Machine-learning estimates, not calculations

Within ML-predicted r2SCAN+rVV10, a film of AgGaS2(110) on Ba2HfS4(110) is found to have an interfacial work of separation of 0.5 J/m^2.

a film of tetragonal PbTiO3(100) on KLaTe2(01-12) was studied in ML-predicted r2SCAN+rVV10, where its interfacial work of separation equals 0.5 J/m^2.

CuAu(101) on top of TiO2-ended BaTiO3(001) (cubic perovskite structure) was studied in ML-predicted r2SCAN+rVV10 (remark: this method failed a lab check: a work of adhesion's change between two substrates), where its interfacial work of separation equals 1.2 J/m^2.

P21212 Pd7Se4(110) on P-3m1 TiSe2(0001) was studied in ML-predicted r2SCAN+rVV10, where its interfacial work of separation equals 0.9 J/m^2.

a film of YPt2(110) on TiW(100) [bcc (100)] was studied in ML-predicted r2SCAN+rVV10, where its interfacial work of separation equals 4.3 J/m^2.

Within ML-predicted r2SCAN+rVV10, a film of Zr3AlN(010) on V3S(110) is found to have an interfacial work of separation of 3.4 J/m^2.

Within ML-predicted r2SCAN+rVV10, a film of Ni3B(001) on Hf2S(10-12) is found to have an interfacial work of separation of 4.1 J/m^2.

Within ML-predicted r2SCAN+rVV10, a film of Mo3Ge(111) on MoSi2(110) is found to have an interfacial work of separation of 4.1 J/m^2.